Ti2Co2Pt [Cmcm] | ML-DFT (r2SCAN) | plasma frequency 2.90 eV
AuAg₂InCaLi₈ [P3̄m1, trigonal] | ML-DFT (r2SCAN) | plasma frequency 4.71 eV
In₅IrSr [P4/mmm, tetragonal] | ML-DFT (r2SCAN) | plasma frequency 4.71 eV
Zn₃RhSr₄ [Pmm2, orthorhombic] | ML-DFT (r2SCAN) | plasma frequency 3.23 eV
Y₆C₂PSe₃ [C2/m, monoclinic] | ML-DFT (r2SCAN) | plasma frequency 3.06 eV
CaPd3Bi2 [C2/m] | ML-DFT (r2SCAN) | plasma frequency 3.25 eV
HgTi₃ [Pm3̄m, cubic] | ML-DFT (r2SCAN) | plasma frequency 2.84 eV
RaY3Al4Fe4 [Pm] | ML-DFT (r2SCAN) | plasma frequency 1.71 eV
TiCo₂Te₃ [P4/mmm, tetragonal] | ML-DFT (r2SCAN) | plasma frequency 1.88 eV
Cu₂Ni₂La₃Ge₂Si₂ [Immm, orthorhombic] | ML-DFT (r2SCAN) | plasma frequency 3.03 eV
Nb2TcGe2 [C2/m] | ML-DFT (r2SCAN) | plasma frequency 2.69 eV
Ta₁₂B₄C₇O [Cm, monoclinic] | ML-DFT (r2SCAN) | plasma frequency 3.55 eV